Neural-network predictions for possibly hypothetical materials (not simulated directly)

ML-r2SCAN+U shifted to the HSE06 gap run on VNiOF4 (C2/c) finished: zero-frequency electronic refractive index = 1.73